Surrogate-model predictions

I4122 CdAs2(100) on top of P-3m1 CaCd2Sb2(0001) was studied in surrogate r2SCAN+rVV10, where its W_sep equals 0.85 J/m2.